# Properties predicted by machine learning for real and hypothetical materials

Within ML-r2SCAN+rVV10 with HSE06 band edges, lithium cobalt oxide (10$\bar{1}$4) covered by platinum (100), lattice match 2 (remark: this method failed a lab check) is found to have an n-type barrier height of 2.1 eV.
1L antimonene/nickel (100) was studied in ML-r2SCAN+rVV10, where its unrelaxed separation energy per unit area equals 2.0 J m-2.
Ag alloyed with Bi (T = 850 K) was studied in ML-r²SCAN, where its free energy of solute segregation to grain boundaries equals -0.3 eV.
amorphous LaTiO$_{x}$ (La:Ti = 85:15) was studied in ML-r2SCAN+rVV10 (remark: a learned potential made the glass), where its ρ equals 6.0 g/cm3.
Within ML-r2SCAN+U and HSE06, La$_{2}$CoF$_{8}$ (#12) is found to have an optical dielectric constant of 2.4.
Ni$_{4}$Si (#51) was studied in ML-r²SCAN, where its formation energy equals -0.3 eV atom⁻¹.
Within ML-r²SCAN, the (101) MnLi$_{2}$CdSb$_{2}$ surface (#122) is found to have a surface energy σ of 0.5 J m-2.
a silicon disulfide (100)/NaCl-type terbium phosphide (100) stack was studied in ML-r2SCAN+rVV10 (remark: this method failed a lab check), where its work of separation equals 0.3 J m-2.